Approximate values from a learned model for materials that may not exist (not first-principles results).

ML-r2SCAN run on orthorhombic Li2Si(1 0 0) slab [#62] finished: surface energy = 0.59 J/m²